Estimates, from a fitted model

# ML-estimated static dielectric constant; ML-estimated highest optical phonon frequency [cm-1]; ML-estimated Young's modulus [GPa]
B3LaO10Sr4 = 11.2, 1300, 90
Co2MgMoO12Sr5 = 14.0, 760, 160
HgS6TiY2 = 30.5, 390, 70
Br3Mg2O9Rb = 6.3, 820, 47
SrCoO2.4S0.1 = 12.8, 730, 120
rubidium tantalum sulfide RbTaS3 = 33.1, 420, 39
Ba2CaGe2O7 = 10.3, 830, 100
Cs2Se (cesium selenide) = 7.3, 100, 15